| crystal | space group | system | method | E_surf [J/m^2] |
|---|---|---|---|---|
| Bi6NbO12 (bismuth niobium oxide) | R-3 | (10-14)-oriented surface | ML-r2SCAN | 0.32 |